AuHf3Ge6 (P6322) by ML-DFT-r2SCAN -> total density of states (TDOS) at EF 0.299 per eV per atom
Ti3O (I-4) by ML-DFT-r2SCAN -> total density of states (TDOS) at EF 0.540 per eV per atom
Ta2AlB3 (Cmcm) by ML-DFT-r2SCAN -> total density of states (TDOS) at EF 0.229 per eV per atom
LaNiPtSi2 (P4/nmm) by ML-DFT-r2SCAN -> total density of states (TDOS) at EF 0.473 per eV per atom